Estimated by a model fitted to DFT

Crystal  Symmetry  Case  Method  Remark  Result
theta-Al2O3  C2/m  La on Al's site next to interstitial vanadium (V, which isn't a vacancy)  ML-estimated HSE06 hybrid DFT  shallow levels aren't counted  E(+3/+2) - E_VBM 0.03 eV
m-HfO₂  -  hydrogen–titanium complex (Hᵢ–Ti_{Hf})  ML-HSE06 hybrid DFT  shallow levels aren't counted  E(+1/0) - E_VBM 3.36 eV
Ge  -  lithium–carbon complex (Liᵢ–Cᵢ)  surrogate HSE06 hybrid DFT  shallow levels aren't counted  E(0/−1) - E_VBM 0.73 eV
tetragonal O₃SrTi  I4/mcm, #140  tantalum–phosphorus complex (Ta_{Sr}–P_{O})  ML-estimated HSE06 hybrid DFT  shallow levels aren't counted  E(+6/+4) - E_VBM 1.77 eV
zinc-blende SiGe  F-43m  Se on Si's site next to interstitial Li, an ordered alloy  ML-estimated HSE06 hybrid DFT  shallow levels aren't counted  E(+1/0) - E_VBM 1.03 eV
2H-S₂W  -  oxygen–lanthanum complex (O_{S}–La_{W})  surrogate HSE06 hybrid DFT  shallow levels aren't counted  E(0/−1) - E_VBM 0.34 eV
cubic BN  -  manganese–vacancy complex (Mnᵢ–V_{B})  ML-estimated HSE06 hybrid DFT  shallow levels aren't counted  E(+1/0) - E_VBM 2.32 eV
alpha-quartz SiO2  P3221  As on Si's site next to P on O's site  ML-predicted HSE06 hybrid DFT  shallow levels aren't counted  E(+2/+1) - E_VBM 1.57 eV
GaInO₄Zn  P2/m, #10  tungsten–hafnium complex (W_{In}–Hf_{Zn}), ordered alloy  estimated HSE06 hybrid DFT  shallow levels aren't counted  E(+3/+2) - E_VBM 2.89 eV
hexagonal La₂O₃  P3̄m1, #164  nitrogen–manganese complex (Nᵢ–Mnᵢ)  estimated HSE06 hybrid DFT  shallow levels aren't counted  E(0/−1) - E_VBM 3.9 eV
hexagonal GeO₂  -  indium–arsenic complex (In_{Ge}–As_{Ge})  surrogate HSE06 hybrid DFT  shallow levels aren't counted  E(0/−2) - E_VBM 5.1 eV
OZn  -  fluorine–yttrium complex (Fᵢ–Y_{Zn})  ML-predicted HSE06 hybrid DFT  shallow levels aren't counted  E(+1/0) - E_VBM 0.12 eV